Estimates for ideal, clean interfaces

We ran surrogate r2SCAN+rVV10 on cubic Mo₃Ge(110)/zircon-type CaCrO₄(101) (remark: this method failed a lab check: work of separation) and found that its work of separation (WoS) is 2.3 J/m2.

We ran surrogate r2SCAN+rVV10 on P-1 Mg2V2O7(001) on P-3m1 SrMg2Bi2(0001) and found that its work of separation (WoS) is 0.8 J/m2.

When Pm-3m PaIr3(110) on R-3m KSmS2(10-14) is calculated with surrogate r2SCAN+rVV10 (remark: this method failed a lab check: work of separation), the work of separation (WoS) is 1.8 J/m2.

When CsCl-type YbPd(111)/β-Co(110) is calculated with surrogate r2SCAN+rVV10, the work of separation (WoS) is 2.7 J/m2.

We ran surrogate r2SCAN+rVV10 on B2 LiTl(100)/ζ-Fe2N-type W₂C(111) and found that its work of separation (WoS) is 2.6 J/m2.

When triclinic HfZrO₄(001) [baddeleyite (001)]/rhombohedral KLaO₂(101̄4) is calculated with surrogate r2SCAN+rVV10, the work of separation (WoS) is 1.6 J/m2.

When tetragonal Zr₂Ni(211)/cubic Li₂Te(110) is calculated with surrogate r2SCAN+rVV10 (remark: this method failed a lab check: work of separation), the work of separation (WoS) is 1.2 J/m2.

We ran surrogate r2SCAN+rVV10 on La(001) in contact with Nb-ended NbB₂(0001) (aluminium diboride type) (remark: this method has passed no lab check, and failed one on pairs that react) and found that its interfacial cleavage energy is 2.9 J/m2.

When P4/mmm MnAl(001) on I4/mmm ZrAl3(001) is calculated with surrogate r2SCAN+rVV10, the work of separation (WoS) is 4 J/m2.

We ran surrogate r2SCAN+rVV10 on tetragonal TaRu(101)/orthorhombic MgB₄(101) (remark: this method failed a lab check: work of separation) and found that its work of separation (WoS) is 3 J/m2.

We ran surrogate r2SCAN+rVV10 on orthorhombic LaRh(111)/cubic SrF₂(110) (remark: this method failed a lab check: work of separation) and found that its work of separation (WoS) is 0.8 J/m2.

When cubic HfW₂(111)/cubic CdTe(111)B is calculated with surrogate r2SCAN+rVV10 (remark: this method failed a lab check: work of separation), the work of separation (WoS) is 2.6 J/m2.

When Pm-3n Nb3Pt(110) on Fd-3m YPt2(110) is calculated with surrogate r2SCAN+rVV10, the work of separation (WoS) is 4.7 J/m2.

When hexagonal Be(0001)/cubic Laves phase HfMo₂(111) is calculated with surrogate r2SCAN+rVV10, the work of separation (WoS) is 4.3 J/m2.

When cubic LaMg(100)/Cu3Au-type NbIr₃(100) is calculated with surrogate r2SCAN+rVV10, the work of separation (WoS) is 4.2 J/m2.

When orthorhombic FeAl₆(001)/monoclinic Cu₂SiS₃(010) is calculated with surrogate r2SCAN+rVV10 (remark: this method failed a lab check: work of separation), the work of separation (WoS) is 1.2 J/m2.

We ran surrogate r2SCAN+rVV10 on tetragonal ZrSiSe(001)/hexagonal AlN(101̄0) (remark: this method failed a lab check: work of separation) and found that its work of separation (WoS) is 0.5 J/m2.

We ran surrogate r2SCAN+rVV10 on tetragonal NbAs(103)/rhombohedral InF₃(101̄1) (remark: this method failed a lab check: work of separation) and found that its work of separation (WoS) is 1.2 J/m2.

We ran surrogate r2SCAN+rVV10 on tetragonal CuAu(110)/cubic TiC(100) and found that its work of separation (WoS) is 2.3 J/m2.

We ran surrogate r2SCAN+rVV10 on hexagonal Tb(0001)/cubic ZrRu(110) and found that its work of separation (WoS) is 3.3 J/m2.

When bcc Cs(110)/cubic VH₂(111) is calculated with surrogate r2SCAN+rVV10, the work of separation (WoS) is 0.6 J/m2.

When hexagonal ScB₂(0001)/zircon-type NbBO₄(100) is calculated with surrogate r2SCAN+rVV10 (remark: this method failed a lab check: work of separation), the work of separation (WoS) is 3.5 J/m2.

We ran surrogate r2SCAN+rVV10 on CoAl(110) in contact with LiGaO₂(010) (β-NaFeO2 type) (remark: this method failed a lab check: a work of adhesion's change between two substrates) and found that its interfacial cleavage energy is 1.8 J/m2.

We ran surrogate r2SCAN+rVV10 on hexagonal Nb₃Te₄(101̄0)/trigonal CaSb₂O₆(101̄2) (remark: this method failed a lab check: work of separation) and found that its work of separation (WoS) is 1.7 J/m2.

We ran surrogate r2SCAN+rVV10 on Pm-3m TmMg(100) on P4/nmm BiOF(001) (remark: this method failed a lab check: work of separation) and found that its work of separation (WoS) is 2.5 J/m2.

We ran surrogate r2SCAN+rVV10 on Ta(110) in contact with Ti-ended Ti₅Si₃(101̄1) (Mn5Si3 type) (remark: this method has passed no lab check, and failed one on pairs that react) and found that its interfacial cleavage energy is 4.1 J/m2.

We ran surrogate r2SCAN+rVV10 on Fm-3m Ir(111) on Pm-3m TmIn3(100) and found that its work of separation (WoS) is 3.8 J/m2.

When face-centered cubic Ag(110)/cubic perovskite RbCaF₃(100) is calculated with surrogate r2SCAN+rVV10 (remark: this method failed a lab check: work of separation), the work of separation (WoS) is 0.5 J/m2.

We ran surrogate r2SCAN+rVV10 on hexagonal GaN(112̄0)/orthorhombic Bi₂TeO₆(010) and found that its work of separation (WoS) is 2.7 J/m2.

We ran surrogate r2SCAN+rVV10 on tetragonal Mo₂B(001)/cubic MgAl₂O₄(100) (remark: this method failed a lab check: work of separation) and found that its work of separation (WoS) is 2.7 J/m2.

When hexagonal YGa₂(101̄1)/α-Al(110) is calculated with surrogate r2SCAN+rVV10, the work of separation (WoS) is 1.9 J/m2.

When hexagonal WC(101̄0)/cubic PbTe(100) is calculated with surrogate r2SCAN+rVV10 (remark: this method failed a lab check: work of separation), the work of separation (WoS) is 0.9 J/m2.